Rough figures, taken from calculations and perturbed at random

Ir in Fm-3m, Re hopping via vacancies, fcc, on Ir's site, paired with a vacancy of Ir by approximate r2SCAN => activation energy for migration (in all three dimensions) 3.2 eV